Machine-learning estimates, not calculations

According to ML-r²SCAN+rVV10, the LiGa(111) (Fd-3m)/TaB2(10-11) (P6/mmm) interface has a work of separation W_sep of 1.5 J/m².
At the ML-r²SCAN+rVV10 level, the Fe(100) (Im-3m)/TaB2(0001) (P6/mmm) interface shows a work of separation W_sep of 5 J/m².
At the ML-r²SCAN+rVV10 level, the TaNi2(112) (I4/mmm)/V3Sb(100) (Pm-3n) interface shows a work of separation W_sep of 4.2 J/m².
According to ML-r²SCAN+rVV10, the PaIr3(100) (Pm-3m)/Fe3O4(100) (Fd-3m) interface has a work of separation W_sep of 3.5 J/m².
According to ML-r²SCAN+rVV10, the MoO2(100) (P42/mnm)/CuAl2(211) (I4/mcm) interface has a work of separation W_sep of 1.6 J/m².
At the ML-r²SCAN+rVV10 level, P42/mnm TaO2(101) on Pm-3m ScAl3(110) shows a work of separation W_sep of 1.9 J/m².
At the ML-r²SCAN+rVV10 level, the Ti2InN(0001) (P63/mmc)/Ta2O5(100) (C2/c) interface (remark: this method failed a lab check: work of separation) shows a work of separation W_sep of 3.1 J/m².
According to ML-r²SCAN+rVV10, the SrHfO3(010) (Pnma)/SrBi2Ta2O9(100) (Cmc21) interface has a work of separation W_sep of 2 J/m².
At the ML-r²SCAN+rVV10 level, the PtSe2(0001) (P-3m1)/MoO3(100) (Pnma) interface (remark: this method failed a lab check: work of separation) shows a work of separation W_sep of 0.2 J/m².
According to ML-r²SCAN+rVV10, the HoS(100) (Fm-3m)/Si3N4(10-10) (P63/m) interface (remark: this method failed a lab check: work of separation) has a work of separation W_sep of 2.1 J/m².
According to ML-r²SCAN+rVV10, the BaMoO3(110) (Pm-3m)/NiAl(110) (Pm-3m) interface has a work of separation W_sep of 1.4 J/m².
At the ML-r²SCAN+rVV10 level, I41/amd Sn(101) on P4/mmm TiAlN2(001) [rock salt (100)] shows a work of separation W_sep of 1.4 J/m².
At the ML-r²SCAN+rVV10 level, the MoN(10-10) (P63mc)/ThOSe(001) (P4/nmm) interface (remark: this method failed a lab check: work of separation) shows a work of separation W_sep of 0.8 J/m².
According to ML-r²SCAN+rVV10, the NiSi(001) (Pnma)/YSi2(10-11) (P6/mmm) interface has a work of separation W_sep of 2.1 J/m².
At the ML-r²SCAN+rVV10 level, the Ti2N(111) (P42/mnm)/Al(100) (Fm-3m) interface shows a work of separation W_sep of 3.4 J/m².
According to ML-r²SCAN+rVV10, the HfRu(111) (Pm-3m)/FeSe2(001) (Pnnm) interface (remark: this method failed a lab check: work of separation) has a work of separation W_sep of 3 J/m².
At the ML-r²SCAN+rVV10 level, the CdGeAs2(100) (I-42d)/SrTiO3(100) (Pm-3m) interface shows a work of separation W_sep of 0.7 J/m².
According to ML-r²SCAN+rVV10, I4/mmm Sr4As2O(001) on I41/a SrMoO4(101) has a work of separation W_sep of 0.9 J/m².
According to ML-r²SCAN+rVV10, the Rh(111)/rock salt-type TaN(110) interface (remark: this method has passed no lab check, and failed one on pairs that react) has a work of separation W_sep of 4.5 J/m².
According to ML-r²SCAN+rVV10, P4/mmm FePt(101) on P63/mmc Nb2AlC(10-10) has a work of separation W_sep of 2.5 J/m².
According to ML-r²SCAN+rVV10, the Be(10-11) (P63/mmc)/Zr5Si3(10-10) (P63/mcm) interface has a work of separation W_sep of 3.5 J/m².
At the ML-r²SCAN+rVV10 level, the Hf(10-11) (P63/mmc)/CoGa3(100) (P42/mnm) interface shows a work of separation W_sep of 3.5 J/m².
At the ML-r²SCAN+rVV10 level, the GdVO4(100) (I41/amd)/RbLaS2(0001) (R-3m) interface shows a work of separation W_sep of 0.3 J/m².
According to ML-r²SCAN+rVV10, the Zr3Te(101) (I-4)/ScSi(010) (Cmcm) interface has a work of separation W_sep of 2 J/m².